compound, symmetry, case, method, surface formation energy [J/m2]
Ag2MgSiTe3S, "Cm, No. 8", (110) face, ML-r2SCAN+rVV10, 0.5
PtCdSi, Pnma, (001) surface, ML-r²SCAN, 0.9
ZnCdSb, "F-43m, No. 216", (110) face, ML-r²SCAN, 0.3
LuB3O6, "Ibam, No. 72", (011) face, ML-r²SCAN, 0.8
FrHfInSb2, "Cmcm, No. 63", (130) face, ML-r²SCAN, 0.2
La3Nb3Re2S2, "P-1, No. 2", (10-1) face, ML-r2SCAN+D4, 1.2
RbPt2S3, "R-3m, No. 166", (0001) face, ML-r2SCAN+rVV10, 0.3
KInO2, "R-3m, No. 166", (10-14) face, ML-r²SCAN, 0.6